Surrogate-model predictions

crystal  method  remark  work of separation [J/m²]
Fd-3m YPt$_{2}$(110) on Fm-3m KCl(110)  ML-predicted r2SCAN+rVV10  this method failed a lab check: work of separation  0.6
R-3m NaHF$_{2}$(01-12) on R-3m KTbS$_{2}$(10-14)  ML-predicted r2SCAN+rVV10  -  0.4